crystal & space group & system & method & remark & result \\
\hline
SrPt4P6 & C2/c & (201) surface, from the bulk band edges & ML-r²SCAN & - & VBM depth below vacuum 4.54 eV \\
PdW₃O₈ & Immm & migration of the oxygen vacancy, ion charge: -2, path: the easiest & ML-r2SCAN on a learned potential's paths & - & diffusion energy barrier 1.50 eV \\
Mn₄Ir₂GaSi & P-4m2 & - & ML-r²SCAN & - & ω_p 2.97 eV \\
KBa₂HfTaO₇ & P4/nmm & - & ML-r²SCAN & - & formation energy -3.25 eV atom⁻¹ \\
I4/mmm In(101) on Pn-3m SiC2N4(100) & - & - & ML-r2SCAN+rVV10 & this method failed a lab check & work of separation 0.81 J/m2 \\
V₃B₄(110) contact on rhombohedral Ga₂O₃(01-12) & - & - & ML-r2SCAN+rVV10 with HSE06 band edges & this method failed a lab check & n-type Schottky barrier height 0.89 eV \\
K₃P₂O₇ & I4/mmm & - & ML-r²SCAN & - & shear modulus μ 17.3 GPa \\
KSbTe (100) surface & C2/m & - & an ML model of the study of adsorption in HSE06 (starting from r2SCAN's structures) & - & E_ads(H) from HSE06 0.80 eV \\
V₂CH & R-3m & - & ML-r²SCAN & - & room-temperature resistivity 15.4 μΩ·cm \\
(In₂O₃)₀.₂₅₈(WO₃)₀.₃₀₂(ZnO)₀.₂₆₄(SnO₂)₀.₁₇₆ glass & - & - & ML-r2SCAN with HSE06's shift & a learned potential made the glass; this method failed a lab check & predicted Tauc band gap 3.43 eV \\
BaCrSF₅ & P-1 & - & ML-r2SCAN+U & without LO-TO splitting & top zone-centre optical mode 632 cm^-1 \\
amorphous Ta40Zr38Hf22 oxide & - & - & ML-r²SCAN & a learned potential made the glass & ε_s 20.6 \\
Ho₇Ni₂Se₂ & Imm2 & - & ML-HSE & 4f levels left out & predicted bandgap energy 0.00 eV \\
V2O3(SeO3)2 & P21/c & Cl on O's site & ML-DD-RSH-CAM & further charges may be stable & donor level (0/+1) above E_v 2.19 eV \\
Mg₄₂Ag₁₈Te₃₇S₃ glass (at.%) & - & - & ML-r2SCAN+rVV10 & a learned potential made the glass & gravimetric density 4.93 g cm⁻³ \\
calcium pyroarsenate & P-1 & - & ML-r²SCAN & - & total (electronic + ionic) dielectric constant 10.6 \\
PdGe(101) contact on TiPtSn(100) & - & - & ML-r2SCAN+rVV10 with HSE06 band edges & this method failed a lab check & n-type Schottky barrier height 0.68 eV \\
CuSiS (011) surface & Pnma & - & ML-r2SCAN+rVV10 & - & work function 4.98 eV \\
4H-SiC(0001) with a ScZn₁₂ overlayer & - & - & ML-r²SCAN & - & interfacial energy γ 1.76 J/m2 \\
KNiU₂S₄ & Cmcm & neutral v_S defect, μ_S at the S-rich limit & ML-r²SCAN & - & formation energy E_f 4.07 eV \\
Al₅₆Te₁₉Se₉S₁₆ glass (at.%) & - & - & ML-r²SCAN & a learned potential made the glass & ε_s 11.5 \\
KMgF₃(100) on a CaZnF₄(101) substrate & - & - & ML-r2SCAN+rVV10 with HSE06 band edges & - & valence band offset ΔE_v (positive if lower in CaZnF₄) -0.11 eV \\
Sb2S3 & C2/c & - & ML-r2SCAN+rVV10 & - & m_h* 0.95 m0 \\
GaN covered by Sm₀.₇Mg₀.₃O₁.₃₅ & - & - & ML-r2SCAN with hybrid band edges & a learned potential made the glass; this method failed a lab check; 4f levels left out & electron barrier height 1.24 eV \\